Surrogate-model predictions

formula, case, method, fixed-charge binding energy (q = 0) [eV]
cubic In2O3, nearest-neighbour configuration of the V_In defect and the Mn interstitial, surrogate HSE06, 4.49